Rough figures, taken from calculations and perturbed at random.

Estimated conduction band offset (PbFI relative to WS2) for the PbFI/WS2 vdW heterojunction (approximate r2SCAN+rVV10 with HSE06 band edges): about -0.5 eV.
The approximate r2SCAN+rVV10 with HSE06 band edges conduction band offset (GeI2 relative to PdS2) for the GeI2/PdS2 vdW heterojunction is about 0.44 eV.
According to approximate r2SCAN+rVV10 with HSE06 band edges, the conduction band offset (PbO relative to Ca(OH)2) for PbO on Ca(OH)2 equals about -0.53 eV.
For the HfNI/WTeS vdW heterojunction, the approximate r2SCAN+rVV10 with HSE06 band edges conduction band offset (HfNI relative to WTeS) is 0.35 eV.
Property: conduction band offset (WSe2 relative to antimonene); system: the WSe2/antimonene vdW heterojunction; approximate r2SCAN+rVV10 with HSE06 band edges value: 0.0 eV.
If approximate r2SCAN+rVV10 with HSE06 band edges is used for the HfS3/WSi2N4 vdW heterojunction, the resulting conduction band offset (HfS3 relative to WSi2N4) is about -1.8 eV.
Within approximate r2SCAN+rVV10 with HSE06 band edges, the conduction band offset (BiOCl relative to Mg(OH)2) for the BiOCl/Mg(OH)2 vdW heterojunction (remark: unreliable, as it has next to no gap) comes to -3.49 eV.
In this work, the conduction band offset (SnSe2 relative to HfNBr) for the SnSe2/HfNBr vdW heterojunction at the approximate r2SCAN+rVV10 with HSE06 band edges level is -1.38 eV.
With approximate r2SCAN+rVV10 with HSE06 band edges, the conduction band offset (MgCl2 relative to SnS2) for MgCl2 on SnS2 is 3.40 eV.
